Estimated by a model fitted to DFT

Pnma ThSe2(001) on F-43m BP(100) was studied in ML-r²SCAN+rVV10, where its work of separation equals 1.47 J/m².